Learned estimates of DFT results (not calculations).

[ML-r2SCAN+rVV10 with HSE06 band edges] GaS(0001)/cubic PbTiO3(110) heterointerface: valence offset (film less substrate) = 0.15 eV